| Formula | Method | Remark | p-SBH [eV] |
|---|---|---|---|
| film of PdCoO<sub>2</sub> on β-Ga<sub>2</sub>O<sub>3</sub> (001) | ML-r2SCAN with HSE06 band edges | this method failed a lab check | 2.3 |